These calculated values have been blurred a little, so none is exact

Formula, Space group, System, Method, Remark, Result
ferroelectric orthorhombic HfO2, -, pair made of carbon substituting for oxygen and strontium substituting for hafnium, approximate DFT-HSE06, -, "pair binding energy for n-type limit, EF = Ec (> 0 is attractive) -1.52 eV"
monoclinic ZrO2, P21/c, Sr on Zr's site next to interstitial F, approximate DFT-HSE06, Sr_Zr–F_i(-1) can rearrange into a lower defect; the host may rearrange around Sr_Zr–F_i(-1); Sr_Zr–F_i can rearrange into a lower defect; the host may rearrange around Sr_Zr(0); F_i can rearrange into a lower defect, pair binding energy for (Sr_Zr–F_i)′ formed from Sr_Zr× + F_i′ (> 0 is attractive) 2.11 eV